Estimates, from a fitted model

Columns: ML-estimated unit-cell parameter a [Å]; ML-estimated temperature of fusion [kelvin]; ML-estimated Debye θ [K]; ML-estimated bulk modulus K [GPa]; ML-estimated Young's modulus [gigapascals]
P4mm PbHf0.54Ti0.46Fe0.009O3 = 3.967 1500 300 98 120
P4/nmm LaAg0.81Sb2Au0.19 = 4.428 1400 250 72 90
Im-3m O0.04K0.96 = 7.08 370 95 3.75 2.8
R-3 TaSiYb6 = 9.28 1100 160 36.0 49
calcium palladium fluoride (Ca0.15Pd0.85F2) (P42/mnm) = 6.39 1100 270 83 60
Pm-3m MgNi3C0.91B0.09 = 4.026 1500 310 165 160
PrSnPd5 intermetallic (P63/mmc) = 4.588 1600 260 128 130
potassium hexachloroplumbate (K2PbCl6) (P4/mnc) = 9.15 680 150 13.8 16
thallium gold iodide (TlAu3I12) (P3112) = 9.59 480 100 14.0 18
R-3m Cs2ZnSe2O6 = 6.045 940 230 32.2 43
molybdenum nickel phosphide (MoNiP2) (P63/mmc) = 3.354 1700 530 186 270
Fd-3m P8Zn3NiO16 = 10.74 1000 400 55 71
barium sodium niobium oxide (Ba3NaNb2O9) (P63/mmc) = 6.196 1900 390 102 150
Fm-3m Cs2SCl6 = 10.41 770 150 13.4 18
I41md CeAsAu = 4.417 1600 230 89 100
cadmium indium gallium selenide (CdInGaSe4) (P3m1) = 5.494 1200 200 38.0 47
Pa-3 OsS1.9O0.1 = 5.883 1900 440 224 320
PdAlRh2 intermetallic (Fm-3m) = 4.556 1900 350 215 210
thallium erbium telluride (Tl9ErTe6) (I4/m) = 9.59 950 120 27.6 37
barium hafnium oxide (Ba2Hf7O16) (R-3) = 7.36 2600 440 171 240
Pm-3m GeLaRh3 = 4.480 1600 280 140 130
terbium cobalt silicide (TbCoSi3) (I4mm) = 4.043 1600 460 120 180
potassium nickel hydride (K2NiH4) (P42/mnm) = 5.785 690 270 16.0 23
Dy2Al6Sn4Pt intermetallic (R-3m) = 4.430 1300 290 79 100
hafnium niobium aluminum carbide (Hf0.85Nb2.15Al0.81C2) (P63/mmc) = 3.160 2600 530 202 320
P63mc La4Br3NO3 = 6.70 1600 240 58 76
P4/nmm Li0.4Ag1.6TiSiO5 = 7.46 1300 410 113 110
Ta2GaFe1.8Mn1.2 intermetallic (P63/mmc) = 5.202 1700 360 198 250
R-3 SrTi(BO3)2 = 4.941 1600 540 108 150
Tb2AlAg intermetallic (F-43m) = 7.50 1300 230 67 78
I-42m KVAg2O4 = 6.070 1100 230 64 40
potassium lithium indium chloride (K2LiInCl6) (R-3m) = 8.32 810 220 20.7 27